Machine-learning estimates, not calculations

{"compound": "monoclinic gallium(III) oxide", "system": "indium incorporated on the gallium sublattice next to niobium incorporated on the gallium sublattice", "method": "ML-hybrid DFT (HSE06)", "pair binding energy (positive if bound) for (In_Ga-Nb_Ga)^2+ from In_Ga^0 + Nb_Ga^2+ [eV]": 0.05}
{"compound": "GaP (gallium phosphide)", "system": "diffusion of gallium-site calcium via gallium vacancies, charge state -4", "method": "ML-predicted DFT (r2SCAN)", "migration barrier [eV]": 2.21}
{"compound": "2H-tungsten diselenide", "system": "boron incorporated on the tungsten sublattice next to silicon incorporated on the tungsten sublattice", "method": "ML-predicted hybrid DFT (HSE06)", "remark": "shallow levels aren't counted", "trap level Et − Ev (2-/-) [eV]": 0.68}
{"compound": "GaAs (gallium arsenide)", "system": "selenium incorporated on the arsenic sublattice next to an interstitial copper atom", "method": "surrogate hybrid DFT (HSE06)", "remark": "shallow levels aren't counted", "trap level Et − Ev (0/2+) [eV]": 0.91}
{"compound": "BeO", "space_group": "P63mc", "system": "C migration by the vacancy mechanism, wurtzite, on O's site, paired with a vacancy of O, charge 0", "method": "surrogate DFT (r2SCAN)", "migration barrier [eV]": 3.3}
{"compound": "α-tin monoxide", "system": "zirconium incorporated on the tin sublattice next to an interstitial nitrogen atom", "method": "estimated hybrid DFT (HSE06)", "remark": "shallow levels aren't counted", "trap level Et − Ev (-/+) [eV]": 0.33}
{"compound": "hexagonal lanthana", "space_group": "No. 164", "system": "Nb_i diffusion, charge state +3", "method": "ML-predicted DFT (r2SCAN)", "migration barrier [eV]": 1.68}
{"compound": "ZnTe (zinc telluride)", "system": "Cd_i diffusion, charge state +2", "method": "ML-hybrid DFT (HSE06)", "migration barrier [eV]": 0.55}
{"compound": "HfO2 (hafnia)", "space_group": "No. 29", "system": "interstitial fluorine atom next to an interstitial manganese atom", "method": "surrogate hybrid DFT (HSE06)", "remark": "shallow levels aren't counted", "donor ionization energy (0/+) [eV]": 3.06}
{"compound": "cubic scandia", "system": "aluminum incorporated on the scandium sublattice next to an interstitial sodium atom", "method": "ML-predicted hybrid DFT (HSE06)", "pair binding energy (positive if bound) for (Al_Sc-Na_i)^2+ from Al_Sc^+ + Na_i^+ [eV]": 0.23}
{"compound": "GaSb (gallium antimonide)", "system": "selenium incorporated on the antimony sublattice next to an interstitial potassium atom", "method": "ML-estimated hybrid DFT (HSE06)", "pair binding energy (positive if bound) for neutral defects [eV]": 0.18}
{"compound": "AlN (aluminum nitride)", "system": "iron incorporated on the aluminum sublattice next to zinc incorporated on the aluminum sublattice", "method": "ML-predicted hybrid DFT (HSE06)", "remark": "shallow levels aren't counted", "trap level Et − Ev (0/+) [eV]": 0.23}
{"compound": "2H-MoS2", "space_group": "P63/mmc", "system": "B on Mo's site next to F on S's site", "method": "ML-estimated hybrid DFT (HSE06)", "pair binding energy (positive if bound) for EF at midgap [eV]": 1.64}
{"compound": "alpha-aluminum oxide", "system": "fluorine incorporated on the oxygen sublattice next to nickel incorporated on the aluminum sublattice", "method": "estimated hybrid DFT (HSE06)", "remark": "shallow levels aren't counted", "trap level Et − Ev (+/2+) [eV]": 0.51}
{"compound": "zircon-type hafnium silicate", "space_group": "No. 141", "system": "P_i diffusion, charge state +1", "method": "ML-estimated hybrid DFT (HSE06)", "migration barrier [eV]": 1.11}
{"compound": "rutile SnO2", "space_group": "P42/mnm", "system": "In on Sn's site next to interstitial Cu", "method": "ML-hybrid DFT (HSE06)", "pair binding energy (positive if bound) for EF at the CBM [eV]": 0.73}